Estimates for ideal, clean interfaces

Task: estimate the estimated r2SCAN+rVV10 result for P63/mcm Zr5Ge3(10-10) on I41md NbP(001).
Answer: interfacial work of separation 4.23 J m-2

Task: estimate the estimated r2SCAN+rVV10 result for Y(0001) on YTaO4(−111) (M′-fergusonite structure) (remark: this method failed a lab check: a work of adhesion's change between two substrates).
Answer: interfacial work of separation 1.87 J m-2